Every entry in this file is a machine-learned estimate of what the listed functional would return, not a calculated or measured result. Some random noise has been added.

System: the Na_Zn-Co_Zn associate in cubic ZnS; functional: surrogate HSE06; binding energy E_b (> 0 is attractive) for neutral defects: 3.02 eV.
Estimated binding energy (positive if they attract) (between neutral defects) for the aluminum vacancy next to substitutional yttrium on the aluminum site in θ-Al<sub>2</sub>O<sub>3</sub> (C2/m) (surrogate HSE06): 2.0 eV.
Estimated association energy (neutral pair from neutral constituents, energy cost of separating the pair) for Ti_In-Nb_i in bixbyite In2O3 (Ia-3) (surrogate HSE06): 0.1 eV.
Turning to a single Sb atom replacing S immediately neighbouring a single Mg atom replacing W in WS<sub>2</sub> monolayer, the surrogate HSE06 binding energy (energy released when two neutral defects form a neutral pair) amounts to about 1.0 eV.
We consider Li on Ti's site next to interstitial Cr in rutile TiO2 (P42/mnm), for which the surrogate HSE06 binding energy (positive if they attract) (between neutral defects) is about 5.57 eV.
